Rough figures, taken from calculations and perturbed at random.

What does approximate HSE06 give for the E(solute at interface) − E(solute in bulk In$_{0.25}$Ga$_{0.75}$As) of Zn_Ga or Zn_In at the In$_{0.25}$Ga$_{0.75}$As/GaAs(001) interface (2D concentration of 1.56×10¹⁴ atoms per cm²)? about -0.01 eV.
For the $\mathrm{Zr_{Al}}$–$\mathrm{Vac_{Al}}$ pair in AlN (remark: v_Al can rearrange into a lower defect), approximate PBE0 gives the binding energy E$_b$ (($\mathrm{Zr_{Al}}$-$\mathrm{Vac_{Al}}$)$^{+1}$ formed from $\mathrm{Zr_{Al}}^{+1}$ + $\mathrm{Vac_{Al}}^{0}$, energy released on pairing) as 0.20 eV.
We report the approximate r2SCAN+rVV10 with HSE06 band edges n-type barrier height for a Ru(0001) coating on Sr-ended SrZrO$_3$(101) as about 2.17 eV.
Within the approximate HSE06 with spin–orbit coupling approximation, the conduction-band offset (Ge minus Hg$_{0.0625}$Mg$_{0.9375}$S) for the junction between Hg$_{0.0625}$Mg$_{0.9375}$S and Ge on a (110) Ge substrate (remark: this method failed a lab check: barrier for electrons) takes the value -0.07 eV.
With the approximate r2SCAN functional, the E(solute at interface) − E(solute in bulk Al$_{0.5}$Ga$_{0.5}$As) for bismuth substituted for arsenic at the interface of Al$_{0.5}$Ga$_{0.5}$As grown on GaAs(001) (2D concentration of 0.78×10¹⁴ atoms per cm²) works out to about -0.18 eV.
Entry for Zr migration by the vacancy mechanism in Rh (Fm-3m, fcc, on Rh's site, paired with a vacancy of Rh): approximate r2SCAN solute-vacancy binding energy (positive = attractive) = 0.1 eV.
Within the approximate r2SCAN+rVV10 with HSE06 band edges approximation, the valence-band offset (YOBr minus CdCl$_2$) for CdCl$_2$/YOBr bilayer (remark: this method failed a lab check: barrier for holes) takes the value about 0.7 eV.
The segregation energy per defect that approximate r2SCAN (Ansatz, on a learned potential's structure, coarse mesh) assigns to the carbon-decorated Σ5(210) grain boundary of copper (solute in interstice 3, 2-fold supercell) is about -1.20 eV.
Approximate r2SCAN | K in Rh at 900 K | segregation energy at the most favorable site | -2.0 eV
For the energy change on moving the impurity from bulk germanium to the interface for the F interstitial at the interface between GaAs and the Ge(110) substrate (2D concentration of 1.46×10¹⁴ atoms per cm²), the approximate r2SCAN value is -0.35 eV.
Method: approximate r2SCAN; property: E$_{rel}$ (lowest found at r = 4.33 Å, q = +1, zero at the nearest pair); structure: Cl on O's site next to Y on Al's site in α-Al2O3 (R-3c); value: 0.61 eV.
